Surrogate-model predictions

- hexagonal Zr (10-10) on tetragonal TiAl (101): estimated r2SCAN+rVV10 work of separation 3.53 J/m²
- cubic YB12 (111) on hexagonal Pt2Si3 (0001): estimated r2SCAN+rVV10 work of separation 2.99 J/m²
- hexagonal CaAgP (10-10) on hexagonal CdSe (10-10): estimated r2SCAN+rVV10 work of separation 1.37 J/m²
- interface between La (111) and rock salt-type VN (110): estimated r2SCAN+rVV10 (remark: this method has passed no lab check, and failed one on pairs that react) work of separation 3.21 J/m²
- tetragonal Nb5Se4 (100) on InSe (0001) (P6_3/mmc): estimated r2SCAN+rVV10 (remark: this method failed a lab check: work of separation) work of separation 0.15 J/m²
- tetragonal Ti5Si4 (001) on trigonal Sm2O2S (0001): estimated r2SCAN+rVV10 (remark: this method failed a lab check: work of separation) work of separation 1.9 J/m²
- cubic Co2MnGe (100) on tetragonal RuO2 (100): estimated r2SCAN+rVV10 work of separation 3.38 J/m²
- orthorhombic RuB2 (110) on tetragonal ZrH2 (112): estimated r2SCAN+rVV10 work of separation 2.87 J/m²
- P-421m BaS3(101) on I4122 CdAs2(100): estimated r2SCAN+rVV10 work of separation 0.8 J/m²
- Pm-3n Nb3Te(111) on Pm-3n Nb3Pt(111): estimated r2SCAN+rVV10 work of separation 4.97 J/m²
- hexagonal LaCu2 (0001) on rhombohedral ZrCl2 (0001): estimated r2SCAN+rVV10 (remark: this method failed a lab check: work of separation) work of separation 0.43 J/m²
- P6/mmm La10Si8O3(10-10) on R-3m PtCoO2(0001): estimated r2SCAN+rVV10 work of separation 4.9 J/m²
- orthorhombic FeAl6 (111) on orthorhombic Ag2GeS3 (100): estimated r2SCAN+rVV10 (remark: this method failed a lab check: work of separation) work of separation 1.17 J/m²
- cubic Sc3InN (110) on cubic LaPb3 (110): estimated r2SCAN+rVV10 work of separation 1.69 J/m²
- interface between Zn (0001) and MnP-type NiGe (011): estimated r2SCAN+rVV10 (remark: this method has passed no lab check, and failed one on pairs that react) work of separation 1.57 J/m²
- cubic Yb (111) on tetragonal V5Si3 (110): estimated r2SCAN+rVV10 work of separation 2.5 J/m²